Rough figures, taken from calculations and perturbed at random.

The metastable charge-state transition level (0/-) referenced to the VBM for a complex of S substituting for O and Sr substituting for Hf in monoclinic HfO2 (P2_1/c), according to approximate HSE06, is 3.40 eV.
At the approximate r2SCAN level, the charge-state transition level (4-/6-) referenced to the VBM for P on Si's site next to P on Si's site in beta-Si3N4 (P63/m) (remark: some electrons of P_Si–P_Si(-4) may be the host's own; P_Si–P_Si(-4) may not be converged; P_Si–P_Si(-6) may not be converged; some electrons of P_Si–P_Si(-6) may be the host's own) is 5.32 eV.
Question: For Au diffusing interstitially in zinc blende BAs (F-43m, charge state -1), what is the ΔEm for migration in the (1 1 -1) plane in approximate r2SCAN? Answer: about 1.9 eV.
The approximate r2SCAN number for the impurity energy on the Ge sublattice in the first atomic plane of Si0.75Ge0.25, referenced to the principal interfacial site of substitutional Te on Ge or Si sites at the Si0.75Ge0.25/Si(110) interface (1.19×10¹⁴ atoms/cm²) (remark: the alloy is an ordered stand-in) is -0.01 eV.
The predicted Eb (solute–vacancy, positive = attractive) for the Sn–vacancy pair moving on the Au sublattice in fcc Au (Fm-3m), using approximate r2SCAN, is 0.23 eV.
When the Mn–vacancy pair moving on the Rh sublattice in fcc Rh (Fm-3m) is treated with approximate r2SCAN, the E_form(vacancy) is about 1.5 eV.
Going by approximate r2SCAN+rVV10 with HSE06 band edges, the barrier height for electrons going from PbTiO3 to Sr3Sn2O7 for Cmcm Sr3Sn2O7(100) on a P4mm lead titanate (100) substrate should be about 0.1 eV.
Checked the approximate HSE06 maximum E_saddle among steps that move the dopant for the Mg–vacancy pair moving on the Ti sublattice in anatase TiO2 (I4_1/amd, charge state -6) (remark: The guest and the vacancy have formal charges of one sign, so they may repel, and be kept together only by the definition) and got about 1.98 eV.
The energy of segregation from the bulk that approximate r2SCAN (Ansatz, on VASP's structure) assigns to the Si0.5Ge0.5/amorphous Ti0.50(Si,Ge)0.50 interface (sample 9) with C in place of Si at site 1 of layer 2 (neighboring atoms: 2 Ge and 2 Si) is about 0.12 eV.
